At the ML model of the study of adsorption in HSE06+D4 (starting from r2SCAN's structures) level, the Ba₄CeZr₆O₁₄ (1 1 0) surface [P4₂/mbc] shows an E_ads of OH (HSE06+D4) of -2.56 eV.
According to an ML model of the study of adsorption in HSE06 (starting from r2SCAN's structures), the Co₂₁Al₂Si₆ (1 1 1) surface [Fm3̄m] has a CO adsorption energy (HSE06) of -2.00 eV.
According to ML-RPBE, the VZn (1 1 1) surface [Pm3̄m] has an E_ads(C) from RPBE of 1.45 eV.
According to ML-r2SCAN, the Ti₃Te₁₃Pd₈Au₃ (112̄6) surface [P3̄m1] has an E_ads(H) from r2SCAN of -0.10 eV.
At the ML-RPBE level, the (111) surface of MoPt6Zn [Fm-3m] shows an E_ads(H) from RPBE of -0.41 eV.
At the ML-RPBE level, the V₅Te₄ (1 1 0) surface [I4/m] shows an E_ads(Cl) from RPBE of -0.81 eV.
At the ML-RPBE level, the Cu₁₅Au₄Ge (1 0 4) surface [P4/mmm] shows an E_ads(C) from RPBE of 3.54 eV.
At the ML model of the study of adsorption in HSE06+D4 (starting from r2SCAN's structures) level, the MgCu₂ (101̄0) surface [P6₃/mmc] shows an energy of adsorption of chlorine from D4-corrected HSE06 of -2.19 eV.
According to ML-RPBE, the (110) surface of Co20Ga3B6 [Fm-3m] has an E_ads(C) from RPBE of 1.37 eV.
According to an ML model of the study of adsorption in HSE06 (starting from r2SCAN's structures), the (10-11) surface of CaFe3Si2 [P6/mmm] has an OH adsorption energy (HSE06) of -1.39 eV.
According to an ML model of the study of adsorption in HSE06+D4 (starting from r2SCAN's structures), the Mn₂GaC (0001) surface [P6₃/mmc] has an energy of adsorption of fluorine from D4-corrected HSE06 of -1.49 eV.
At the ML-RPBE level, the SrNiGaGe₂ (1 1 1) surface [I4̄m2] shows an E_ads(O) from RPBE of -0.35 eV.
At the ML-RPBE level, the YCo₃Si₂ (101̄1) surface [P6/mmm] shows an E_ads(H) from RPBE of -0.70 eV.
According to ML-r2SCAN, the PtTe₄ (1 1 1̄) surface [P2₁/c] has an E_ads(H) from r2SCAN of 0.22 eV.
According to ML-RPBE, the FeNb₃Al₂ (112̄0) surface [P6̄2c] has an E_ads(H) from RPBE of -0.83 eV.
At the ML model of the study of adsorption in HSE06 (starting from r2SCAN's structures) level, the TmPd₂P₂ (1 0 2) surface [I4/mmm] shows a CO adsorption energy (HSE06) of -0.85 eV.
At the ML-RPBE level, the (10-10) surface of ScAlInFeO6 [P-3m1] shows an E_ads(H) from RPBE of -0.42 eV.
According to ML-r2SCAN, the ordered Cd₀.₅Zn₀.₅Te (1 0 2) surface [I4̄2d] has an E_ads(H) from r2SCAN of 1.63 eV.
According to an ML model of the study of adsorption in HSE06+D4 (starting from r2SCAN's structures), the (111) surface of Ba6Si2O9Te [Fm-3m] has an energy of adsorption of hydrogen from D4-corrected HSE06 of -1.00 eV.
According to ML-RPBE, the (110) surface of ScPd2Pb [Fm-3m] has an E_ads(H) from RPBE of -0.27 eV.
At the ML-RPBE level, the Ca₃PtSn₅ (101̄1) surface [P6̄2m] shows a ΔE_OH* (RPBE) of -1.07 eV.
According to ML-RPBE, the (110) surface of Os13Ru16 [I-43m] has an E_ads(H) from RPBE of -0.59 eV.
At the ML-RPBE level, the BaSrSi₂Se₆ (1 0 1) surface [P4/mmm] shows an E_ads(Cl) from RPBE of -0.21 eV.
At the ML model of the study of adsorption in HSE06+D4 (starting from r2SCAN's structures) level, the Hf₇CN₈ (1 0 0) surface [Fm3̄m] shows an energy of adsorption of nitrogen from D4-corrected HSE06 of -0.20 eV.